Approximate values from a learned model (not calculations):

## BaIn₂HgGeSe₇ (space group Cm, No. 8)
ML-r2SCAN results
ε_∞ (r2SCAN): 6.83

## ordered Ga₀.₅Al₀.₅As₀.₅P₀.₅ (space group R3m, No. 160)
ML-r2SCAN results
incompressibility: 81 GPa